Surrogate-model predictions

{"compound": "baddeleyite-type hafnium(IV) oxide", "system": "Mo_Hf-S_O pair", "method": "ML-DFT-HSE06", "remark": "shallow levels aren't counted", "donor level (+1/0) above Ev [eV]": 3.08}